# Properties predicted by machine learning

We ran ML-r2SCAN+rVV10 on amorphous Zn51Zr25Y24 oxide (remark: a learned potential made the glass) and found that its Young modulus is 108 GPa.
When amorphous Si0.93Ca0.07O1.602N0.218 is calculated with ML-r2SCAN+rVV10 (remark: a learned potential made the glass), the Young modulus is 84 GPa.